Surrogate-model predictions

formula, space group, system, theory, result
3C-SiC, F-43m, one Zn atom in place of a host Si atom next to Al occupying one Si site, surrogate HSE06, binding energy (attraction positive) for Al_Si(-1) + Zn_Si(-1) → Al_Si–Zn_Si(-2) -0.35 eV
silicon, -, Cr_i interstitial paired with a nickel atom at an interstitial site, surrogate HSE06, binding energy (positive if they attract) (Cr_i(0) + Ni_i(0) → Cr_i–Ni_i(0)) 0.3 eV
sinoite (Si2N2O), -, Se_O-V_N pair, ML-estimated HSE06, defect-pair binding energy for Se_O(0) + v_N(+1) → Se_O–v_N(+1) 0.91 eV
m-HfO2, -, "nearest-neighbor pair of an extra, interstitial H atom and substitutional Sn on the Hf sublattice", estimated HSE06, neutral-state association energy 1.13 eV
zinc-blende GaP, -, Te on P's site next to interstitial Na, ML-HSE06, binding energy (positive if they attract) (Te_P(+1) + Na_i(+1) + 2 e⁻ → Te_P–Na_i(0)) -0.19 eV
wurtzite GaN, P63mc, V_N-C_i pair, ML-HSE06, binding energy (positive if they attract) (between neutral defects) 2.8 eV
β-Ga2O3, -, nearest-neighbor pair of interstitial N and a Mn atom at an interstitial site, surrogate HSE06, energy gain upon Mn_i(+1) + N_i(-1) → Mn_i–N_i(0) 1.44 eV
cubic Y2O3, Ia-3, nearest-neighbour configuration of the Ti-on-Y substitution and the In-on-Y substitution, surrogate HSE06, binding energy of the +1 complex 0.22 eV
θ-Al2O3, C2/m, Ca on Al's site next to Hf on Al's site, ML-predicted HSE06, Fermi-level-dependent binding energy at mid-gap 0.64 eV
alpha-CaF2, -, O on F's site next to S on F's site, ML-predicted HSE06, binding energy of the pair in charge state +2 2.71 eV
wurtzite AlN, P63mc, Mn on Al's site next to P on Al's site, ML-predicted HSE06, fixed-charge binding energy for Mn_Al(-1) + P_Al(-1) → Mn_Al–P_Al(-2) 0.2 eV
anatase TiO2, I41/amd, first-neighbour pair formed by the Si_O substitutional defect and the Cl interstitial, ML-estimated HSE06, binding energy of the complex formed via Si_O(+6) + Cl_i(+1) → Si_O–Cl_i(+7) -0.07 eV